Surrogate-model predictions

[ML-predicted r2SCAN+rVV10] film of fcc gold(111) on CaCu5-type YCo5(10-10): work per unit area to separate the interface into two free surfaces = 2.95 J m-2
[ML-predicted r2SCAN+rVV10] film of γ′-Cu3Al(100) on trigonal zirconium ditelluride (0001): work per unit area to separate the interface into two free surfaces = 0.86 J m-2
[ML-predicted r2SCAN+rVV10] film of C15 YNi2(111) on CsCl-type NdZn(111): work per unit area to separate the interface into two free surfaces = 3.15 J m-2
[ML-predicted r2SCAN+rVV10] film of cubic zirconium dodecaboride (111) on zircon-type terbium vanadate (110) (remark: this method failed a lab check: work of separation): work per unit area to separate the interface into two free surfaces = 1.54 J m-2
[ML-predicted r2SCAN+rVV10] hafnium(0001)/Nb-terminated niobium diboride (0001) stack (remark: this method has passed no lab check, and failed one on pairs that react): reversible work per unit area to separate the interface into two free surfaces = 4.67 J m-2
[ML-predicted r2SCAN+rVV10] film of hexagonal Hf5Ge3(10-10) on tetragonal tin dioxide (110) (remark: this method failed a lab check: work of separation): work per unit area to separate the interface into two free surfaces = 3.26 J m-2
[ML-predicted r2SCAN+rVV10] film of cubic niobium-germanium(110) on hexagonal vanadium aluminum carbide (0001): work per unit area to separate the interface into two free surfaces = 4.44 J m-2
[ML-predicted r2SCAN+rVV10] film of cubic iron(111) on trigonal BaMg2As2(10-11) (remark: this method failed a lab check: work of separation): work per unit area to separate the interface into two free surfaces = 1.25 J m-2